Neural-network predictions for materials that may not exist (not simulated directly)

With ML-r2SCAN meta-GGA, we obtain for Au<sub>4</sub>Tl<sub>2</sub>S<sub>3</sub> in No. 59 (remark: without LO-TO splitting) a highest Γ-point phonon frequency of 371 cm⁻¹. Calculations on AlGaLi<sub>2</sub>O<sub>4</sub> in No. 99 with ML-r2SCAN meta-GGA (remark: without LO-TO splitting) yield a highest Γ-point phonon frequency of 775 cm⁻¹. With ML-r2SCAN meta-GGA, we obtain for Os<sub>2</sub>Nd Laves phase (remark: without LO-TO splitting) a highest Γ-point phonon frequency of 220 cm⁻¹. With ML-r2SCAN meta-GGA, we obtain for Sc<sub>3</sub>TmO<sub>6</sub> in No. 216 (remark: without LO-TO splitting) a highest Γ-point phonon frequency of 664 cm⁻¹. With ML-r2SCAN+U, we obtain for UKO<sub>3</sub>I in No. 11 (remark: without LO-TO splitting) a highest Γ-point phonon frequency of 798 cm⁻¹. Calculations on Ru<sub>2</sub>CaS<sub>5</sub> in No. 59 with ML-r2SCAN+rVV10 (remark: without LO-TO splitting) yield a highest Γ-point phonon frequency of 457 cm⁻¹. Calculations on cesium perrhenate in No. 88 with ML-r2SCAN meta-GGA (remark: without LO-TO splitting) yield a highest Γ-point phonon frequency of 998 cm⁻¹. Calculations on Ga<sub>2</sub>LiO<sub>4</sub>H in No. 166 with ML-r2SCAN meta-GGA (remark: without LO-TO splitting) yield a highest Γ-point phonon frequency of 2456 cm⁻¹.